According to ML-DFT (r2SCAN), an amorphous SiO2/HfO2 gate stack with GeO_x dipole layer (remark: a learned potential made the glass; this method failed a lab check; the HfO2 is largely crystalline) has a threshold shift of -0.060 V.
At the ML-HSE06 on a learned potential's paths level, Cu_i migration in Na3Cu3As2 (R-3m) (ion charge: 3, path: the easiest) shows a migration barrier of 0.33 eV.